Ba₅Nb₃O₁₂ in P6̄2m, no. 189, neutral vacant barium site (Va(Ba)), Ba-rich conditions
functional: ML-r²SCAN
energy of formation: 2.51 eV

SrAu₂SiSe₄ in C222₁, no. 20, neutral vacant strontium site (Va(Sr)), Sr-rich conditions
functional: ML-r2SCAN+rVV10
energy of formation: 5.40 eV